Within ML-DD-RSH-CAM, hydrogen in an interstitial position in Ba3Sb2O [Pbam] (remark: further charges may be stable) is found to have a transition level above valence band (+1/0) of 0.81 eV. Br on O's site in C10H8F4O6Pb [C2/c] was studied in ML-r2SCAN+rVV10 with HSE06 band edges (remark: further charges may be stable), where its transition level above valence band (+1/0) equals 2.85 eV. Within ML-r2SCAN with HSE06 band edges, interstitial P in Pb3P4O13 [P1] (remark: further charges may be stable) is found to have a transition level above valence band (+1/0) of 3.47 eV. Arsenic at the bismuth position in Ba2BiV3O11 [P-3m1] was studied in ML-DD-RSH-CAM (remark: further charges may be stable), where its transition level above valence band (+1/0) equals 2.43 eV. Si on Al's site in Al2AsP [P-4m2] was studied in ML-HSE06 (remark: further charges may be stable), where its transition level above valence band (+1/0) equals 1.88 eV. Within ML-HSE06, thulium at the magnesium position in Mg2Sn2As3P [C2] (remark: further charges may be stable; 4f levels left out) is found to have a transition level above valence band (+1/0) of 1.52 eV. Cr on Pd's site in Nb2Pd3Se8 [Pbam] was studied in ML-HSE06 (remark: further charges may be stable), where its transition level above valence band (+1/0) equals 0.38 eV. Within ML-r2SCAN with HSE06 band edges, Zr on K's site in CsKBa4O5 [P2/m] (remark: further charges may be stable) is found to have a transition level above valence band (+1/0) of 3.01 eV. Within ML-r2SCAN+rVV10 with HSE06 band edges, arsenic at the germanium position in gamma-Sr2GeSe4 (remark: further charges may be stable) is found to have a transition level above valence band (+1/0) of 1.79 eV. Fe on Mg's site in MgAl2O4 [P213] was studied in ML-HSE06 (remark: further charges may be stable), where its transition level above valence band (+1/0) equals 3.39 eV. Within ML-HSE06, Si vacancy in SiO2 [P42/mnm] (remark: further charges may be stable) is found to have a transition level above valence band (+1/0) of 0.99 eV. Aluminum at the zinc position in BaZn2(PO4)2 [P21/c] was studied in ML-r2SCAN with HSE06 band edges (remark: further charges may be stable), where its transition level above valence band (+1/0) equals 5.39 eV. Carbon at the tin position in Mg16RhSn15O48 [R3] was studied in ML-r2SCAN with HSE06 band edges (remark: further charges may be stable), where its transition level above valence band (+1/0) equals 0.86 eV. Bromine at the selenium position in LaBiCu2O2Se2 [P4mm] was studied in ML-r2SCAN with HSE06 band edges (remark: further charges may be stable), where its transition level above valence band (+1/0) equals 1.02 eV. Iron at the cadmium position in Cd4TeSeS2 [I-42m] was studied in ML-r2SCAN+rVV10 with HSE06 band edges (remark: further charges may be stable), where its transition level above valence band (+1/0) equals 0.60 eV. Within ML-DD-RSH-CAM, nitrogen at the oxygen position in Ba2Mg(BO3)2 [R-3m] (remark: further charges may be stable) is found to have a transition level above valence band (+1/0) of 2.02 eV. Nitrogen at the arsenic position in tilasite (CaMg(AsO4)F) was studied in ML-DD-RSH-CAM (remark: further charges may be stable), where its transition level above valence band (+1/0) equals 3.99 eV. Fluorine at the oxygen position in C6H4CsNO3 [P21/c] was studied in ML-DD-RSH-CAM (remark: further charges may be stable), where its transition level above valence band (+1/0) equals 2.75 eV. Within ML-HSE06, tungsten at the tantalum position in Ta2O5 (tantalum(V) oxide) [Cm] (remark: further charges may be stable) is found to have a transition level above valence band (+1/0) of 3.56 eV. W on Nb's site in Li8TaNb7O24 [R3] was studied in ML-r2SCAN with HSE06 band edges (remark: further charges may be stable), where its transition level above valence band (+1/0) equals 4.21 eV. Within ML-HSE06, aluminum at the magnesium position in Mg3ZnS4 [P-43m] (remark: further charges may be stable) is found to have a transition level above valence band (+1/0) of 4.04 eV. Within ML-HSE06, interstitial molybdenum in MoTe2 (molybdenum(IV) telluride) [P63/mmc] (remark: further charges may be stable) is found to have a transition level above valence band (+1/0) of 0.90 eV. Within ML-HSE06, Te on O's site in ZnGeO3 [R3c] (remark: further charges may be stable) is found to have a transition level above valence band (+1/0) of 1.99 eV. Within ML-HSE06, strontium at the lithium position in Li10Ge4O13 [P-1] (remark: further charges may be stable) is found to have a transition level above valence band (+1/0) of 5.00 eV.